Estimates from a network trained on simulations for known or invented materials (not first-principles results):

ML-r2SCAN predicts that LaCuSb (P6_3mc, #186) has a figure of merit ρλ along the optimal transport axis of 22.6 ×10⁻¹⁶ Ω m².

ML-r2SCAN gives Sr3Ni2Co4 (P-1, #2) a figure of merit ρλ along the optimal transport axis of 17.4 ×10⁻¹⁶ Ω m².

ML-r2SCAN+rVV10 predicts that Pd2Bi3 (R-3c, #167) has a figure of merit ρλ along the optimal transport axis of 16.0 ×10⁻¹⁶ Ω m².

ML-r2SCAN gives Ca4Mg6AlPd12 (R-3m, #166) a figure of merit ρλ along the optimal transport axis of 15.7 ×10⁻¹⁶ Ω m².

ML-r2SCAN gives HfPtZr4 (Cmmm) a figure of merit ρλ along the optimal transport axis of 11.3 ×10⁻¹⁶ Ω m².

ML-r2SCAN predicts that NiSr2Rh (Cmcm, #63) has a figure of merit ρλ along the optimal transport axis of 16.7 ×10⁻¹⁶ Ω m².

ML-r2SCAN gives AgZn15 (P-6m2, #187) a figure of merit ρλ along the optimal transport axis of 12.0 ×10⁻¹⁶ Ω m².

ML-r2SCAN+rVV10 predicts that Sr5Bi3 (P63/mcm) has a figure of merit ρλ along the optimal transport axis of 384 ×10⁻¹⁶ Ω m².

ML-r2SCAN predicts that PtHf6Ge2 (P-62m, #189) has a figure of merit ρλ along the optimal transport axis of 6.49 ×10⁻¹⁶ Ω m².

ML-r2SCAN predicts that Pd5ZnBe2 (Pbam) has a figure of merit ρλ along the optimal transport axis of 14.4 ×10⁻¹⁶ Ω m².

ML-r2SCAN gives Mg4Ni2CSi (P-6m2, #187) a figure of merit ρλ along the optimal transport axis of 10.5 ×10⁻¹⁶ Ω m².

ML-r2SCAN gives BaAuZn2 (R3m) a figure of merit ρλ along the optimal transport axis of 11.9 ×10⁻¹⁶ Ω m².

ML-r2SCAN predicts that BaAg3Si2 (C2/m, #12) has a figure of merit ρλ along the optimal transport axis of 13.8 ×10⁻¹⁶ Ω m².

ML-r2SCAN predicts that BaCa2Ga2Cu2 (R-3m, #166) has a figure of merit ρλ along the optimal transport axis of 16.4 ×10⁻¹⁶ Ω m².

ML-r2SCAN gives La2TaNi9 (P4/mmm, #123) a figure of merit ρλ along the optimal transport axis of 21.9 ×10⁻¹⁶ Ω m².

ML-r2SCAN gives Mg2ZnSi5Ge10Pd12 (P4/mmm, #123) a figure of merit ρλ along the optimal transport axis of 14.3 ×10⁻¹⁶ Ω m².

ML-r2SCAN gives BPd9Pt11Rh2 (P4/mmm) a figure of merit ρλ along the optimal transport axis of 6.77 ×10⁻¹⁶ Ω m².

ML-r2SCAN+rVV10 gives Cs2PaPuPo4 (P2/m) a figure of merit ρλ along the optimal transport axis of 91 ×10⁻¹⁶ Ω m².

ML-r2SCAN+rVV10 gives La5As4Br (I4/m) a figure of merit ρλ along the optimal transport axis of 23.9 ×10⁻¹⁶ Ω m².

ML-r2SCAN predicts that Er3Ru4Al12 (P6_3/mmc, #194) has a figure of merit ρλ along the optimal transport axis of 31.1 ×10⁻¹⁶ Ω m².

ML-r2SCAN+rVV10 predicts that Sc3Pt2Bi4 (C2/m) has a figure of merit ρλ along the optimal transport axis of 20.8 ×10⁻¹⁶ Ω m².

ML-r2SCAN gives TaIr (Pmma, #51) a figure of merit ρλ along the optimal transport axis of 7.0 ×10⁻¹⁶ Ω m².

ML-r2SCAN gives Ga3Ge6Pd8W16 (Pnnm, #58) a figure of merit ρλ along the optimal transport axis of 15.2 ×10⁻¹⁶ Ω m².

ML-r2SCAN gives Cu2Au4ZnSb (R-3m, #166) a figure of merit ρλ along the optimal transport axis of 10.9 ×10⁻¹⁶ Ω m².

ML-r2SCAN+rVV10 gives CoGeMoSe6 (P3m1, #156) a figure of merit ρλ along the optimal transport axis of 31.8 ×10⁻¹⁶ Ω m².

ML-r2SCAN+U gives Cu22Ni9IrO34 (Amm2, #38) a figure of merit ρλ along the optimal transport axis of 50.7 ×10⁻¹⁶ Ω m².

ML-r2SCAN gives Hf4Ti3Ir (I4/mmm) a figure of merit ρλ along the optimal transport axis of 15.7 ×10⁻¹⁶ Ω m².

ML-r2SCAN gives Ca5LaPt3 (C2221) a figure of merit ρλ along the optimal transport axis of 35.2 ×10⁻¹⁶ Ω m².

ML-r2SCAN gives Ta4Si5Rh2 (C2/m, #12) a figure of merit ρλ along the optimal transport axis of 19.2 ×10⁻¹⁶ Ω m².

ML-r2SCAN gives Sr2Cu6As5 (P4/ncc, #130) a figure of merit ρλ along the optimal transport axis of 21.5 ×10⁻¹⁶ Ω m².

ML-r2SCAN gives CaCu4Nb8 (I4/mmm, #139) a figure of merit ρλ along the optimal transport axis of 11.2 ×10⁻¹⁶ Ω m².

ML-r2SCAN gives Hf2AgAu3 (P4mm, #99) a figure of merit ρλ along the optimal transport axis of 20.7 ×10⁻¹⁶ Ω m².